Estimates only: a machine-learned model predicted what each named method would give, and no value below is a calculation or measurement. Some random noise has been added.

The ML-predicted r2SCAN result for the relaxed work of separation (impurity left on the energetically preferred surface) of an overlayer of RuAl(110) on NiGe(011) (MnP structure) with 1.3e15 atoms/cm² of Si at the buried interface (remark: not checked against measurements) is 1.77 J/m².
The table lists the ML-predicted r2SCAN+rVV10 relaxed work of separation for an overlayer of Cd(0001) on baddeleyite-type HfO2(001) with H at a dose of 5.7e14 cm^-2 at the buried interface (remark: this method failed a lab check: a work of adhesion's change between two substrates) as about 0.64 J/m².
The ML-predicted r2SCAN relaxed separation work (lower of the values for leaving the impurity on the film or on the substrate) for CuZn(110) on ζ-Fe2N-type Mo2C(111) with H at a dose of 5.4e14 cm^-2 between them (remark: not checked against measurements) is 1.74 J/m2.
Property: relaxed separation energy per unit area; system: the interface between Sb(0001) and La2SiO5(100) (X1 oxyorthosilicate structure) containing Ti at a coverage of 2.33 ML (remark: this method failed a lab check: a work of adhesion's change between two substrates); ML-predicted r2SCAN+rVV10 value: 0.35 J/m².
In the case of Ru(0001) on tungsten carbide-type TaN(10-10) with 8.3e14 S atoms per square centimetre where the two meet (remark: this method has passed no lab check, and failed one on pairs that react), the relaxed separation work from ML-predicted r2SCAN+rVV10 is about 0.5 J/m2.
The entry for the Ag(001)/W-ended WC(0001) (tungsten carbide structure) junction incorporating C at 0.55 monolayer coverage (remark: not checked against measurements) records the ML-predicted r2SCAN work of separation (relaxed separated slabs minus the joined interface, per unit area, with the impurity on its preferred side) as 1.7 J/m².
Within ML-predicted r2SCAN+rVV10, the interfacial work of separation (both surfaces relaxed, impurity retained by the one that binds it more strongly) for Tl(0001) on MoSi2(101) (molybdenum disilicide structure) with 11.6 F atoms per square nanometre trapped beneath the film (remark: this method has passed no lab check, and failed one on pairs that react) comes to 0.8 J/m2.
The ML-predicted r2SCAN data give the work of separation after relaxation for Nb(110)/Ta-ended TaN(0001) (tungsten carbide structure) with N at a dose of 1.1e15 cm^-2 between film and substrate (remark: not checked against measurements) as 5.3 J/m².
The ML-predicted r2SCAN relaxed work of adhesion for Cu(001) on SnO(001) (litharge structure) with 3.5e14 atoms/cm² of Al trapped beneath the film (remark: not checked against measurements) is 0.8 J/m2.
If you need the film-substrate work of separation (including relaxation, with the impurity remaining on the surface where it is more stable) for Al2O3(100) (β-gallia structure) coated with Cd(0001), with 6.1 S atoms per square nanometre at the boundary (remark: not checked against measurements), ML-predicted r2SCAN gives 0.1 J/m2.
Applied to an overlayer of Au(111) on rhombohedral trifluoride-type AlF3(01-12) with 9.0 H atoms per square nanometre at the buried interface (remark: this method failed a lab check: a work of adhesion's change between two substrates), ML-predicted r2SCAN+rVV10 gives the separation energy per unit area (after relaxation, impurity kept on the side that minimizes the energy) as 0.5 J/m2.
This section concerns the Au(111)/lithium niobate-type LiNbO3(11-20) stack with Zr at a coverage of 0.82 ML between the layers (remark: this method failed a lab check: a work of adhesion's change between two substrates), whose relaxed film-substrate work of separation in ML-predicted r2SCAN+rVV10 is 2.5 J/m².
In the ML-predicted r2SCAN+rVV10 description of Au(001) on rock salt-type TiN(001) with Cl at 2/3 monolayer coverage between them (remark: this method has passed no lab check, and failed one on pairs that react), the relaxed separation work (lower of the values for leaving the impurity on the film or on the substrate) is about 0.56 J/m2.
The ML-predicted r2SCAN+rVV10 value of the film-substrate work of separation (including relaxation, with the impurity remaining on the surface where it is more stable) for the Ba(110)/Ta2C(01-11) (anti-CdI2 structure) interface with 10.8 atoms/nm² of B (remark: this method has passed no lab check, and failed one on pairs that react) is 2.7 J/m2.
